an ML model of the study of a defect (r2SCAN, against HSE06's band edges) gives Si on Ga's site in GaAl3P4 (P-43m) (remark: further charges may be stable) an energy of formation of the defect with the Fermi energy at the gap centre, in the growth limit that favours it of -0.1 eV. ML-r2SCAN+rVV10 with HSE06 band edges gives 1L BiOBr on an Au (110) electrode (remark: this method failed a lab check) a ΦBn of -0.3 eV. ML-HSE06 with spin–orbit coupling gives the In0.5Al0.0625Ga0.4375As/Al0.9375Ga0.0625As0.5625Sb0.4375 heterojunction (substrate: In0.625Al0.375As(001)) (remark: this method failed a lab check) a conduction-band offset (Al0.9375Ga0.0625As0.5625Sb0.4375 minus In0.5Al0.0625Ga0.4375As) of 0.8 eV. ML-DFT-r2SCAN predicts that a (0001) slab of Pt3Bi4 (#166) has an OOH adsorption energy using the regularized-restored SCAN (r²SCAN) functional of 3.8 eV. ML-DFT-r2SCAN gives Co3Sn7 (#229) a formation energy per atom of 0.1 eV atom⁻¹. ML-DFT-r2SCAN predicts that K2AgH3 (Cmce) has a K0 of 18 GPa. ML-DFT-HSE06 predicts that Ti3Te2PdPt2S4 (#119) has an estimated band gap of 0.1 eV. ML-r2SCAN+rVV10 predicts that 1L Bi2Se3 on a PdTe2 electrode has an unrelaxed work of separation W_sep of 0.3 J m⁻². ML-DFT-r2SCAN gives InGaAs2 (110) with a Cr3Si overlayer an interface energy E_int of 2.1 J m⁻². ML-r2SCAN+rVV10 gives P21/m Nb2Se3(10-1) on R-3m CuGaO2(01-12) (remark: this method failed a lab check) a work per unit area to separate the interface into two free surfaces of 0.5 J m⁻². ML-DFT-r2SCAN predicts that Ca7HgO8 (#198) has an ε(0) of 16. ML-DFT-HSE06 gives Fr2K4Zn3Mo2Se4O18 (#166) an estimated band gap of 3.5 eV.